Compound & Space group & Functional & Predicted electronic band gap [eV] \\
\hline
Ca3Ga3Ge2NbO14 & P321, trigonal & ML-evGW0 & 6.3 \\